Estimated by a model fitted to DFT

Task: estimate the estimated HSE06 result for the 1NN complex of Si on the Hf sublattice with one Ni atom in an interstitial position in polar orthorhombic HfO2 (remark: shallow levels aren't counted).
Answer: +1/0 level relative to the VBM 3.25 eV